Approximate values from a learned model:

Task: estimate the ML-r²SCAN+rVV10 with HSE06 band edges result for the CuI(110) (F4̄3m)/ScAlN₂(100) (Pmc2₁) [wurtzite (11-20)] heterojunction.
Answer: valence offset (film less substrate) 0.8 eV